Formula & Space group & System & Functional & Remark & Transition level above valence band (+1/0) [eV] \\
\hline
Zn₃InGaO₆ & R3m & H_O defect & ML-HSE06 hybrid DFT & further charges may be stable & 2.8 \\
Ga₂SbSe₄ & P4/nnc & Hᵢ defect & ML-r²SCAN+rVV10 with HSE06 band edges & further charges may be stable & 1.2 \\
yttrium nitride & Fm-3m & O_N defect & ML-DD-RSH-CAM & further charges may be stable & 1.1 \\
Sm₃GaS₆ & Pnnm & Gaᵢ defect & ML-r²SCAN with HSE06 band edges & further charges may be stable; 4f levels left out & 1.6 \\
V3N5 & Cmcm & Ti on V's site & ML-HSE06 hybrid DFT & further charges may be stable & 0.4 \\
zinc sulfide & P6₃mc & Cl_S defect & ML-HSE06 hybrid DFT & further charges may be stable & 3.4 \\
Mn2Zn3Cr5O20 & Cmcm & Cr on Zn's site & ML-r²SCAN with HSE06 band edges & further charges may be stable & 2.1 \\
scandium(III) sulfide & P-1 & Cl_S defect & ML-DD-RSH-CAM & further charges may be stable & 2.5 \\